Surrogate-model predictions

film of rhombohedral B₁₃C₂(011̄2) on cubic CoSi₂(110) by surrogate r2SCAN+rVV10 -> W_sep 4.13 J/m^2
film of hexagonal WN(101̄0) on orthorhombic BaBr₂(100) by surrogate r2SCAN+rVV10 (remark: this method failed a lab check: work of separation) -> W_sep 0.26 J/m^2
film of orthorhombic TcP₃(100) on hexagonal BeO(0001)B by surrogate r2SCAN+rVV10 -> W_sep 0.59 J/m^2
film of tetragonal YSi₂(101) on tetragonal PtS(110) by surrogate r2SCAN+rVV10 (remark: this method failed a lab check: work of separation) -> W_sep 2.57 J/m^2
film of hexagonal Nb₄AlC₃(0001) on tetragonal Hf₂Si(211) by surrogate r2SCAN+rVV10 -> W_sep 4.21 J/m^2
film of tetragonal V₅Si₃(101) on rhombohedral Ti₅Al₂C₃(0001) by surrogate r2SCAN+rVV10 -> W_sep 4.28 J/m^2
film of hexagonal MoTe₂(0001) on cubic SnF₃(110) by surrogate r2SCAN+rVV10 -> W_sep 0.16 J/m^2
Pnnm FeSe2(010) on I4/mmm Sm2O2Te(103) by surrogate r2SCAN+rVV10 -> W_sep 0.69 J/m^2
film of orthorhombic InBr(010) on cubic K₂PtCl₆(100) by surrogate r2SCAN+rVV10 -> W_sep 0.31 J/m^2
Fm-3m Pt(111) on P213 RuSi(110) by surrogate r2SCAN+rVV10 (remark: this method failed a lab check: work of separation) -> W_sep 4.12 J/m^2
film of fluorite-type NiSi₂(110) on rhombohedral TiNb₃O₆(101̄1) by surrogate r2SCAN+rVV10 (remark: this method failed a lab check: work of separation) -> W_sep 1.19 J/m^2
Pm-3m SrTl(110) on Cmcm TiSi2(021) by surrogate r2SCAN+rVV10 -> W_sep 1.67 J/m^2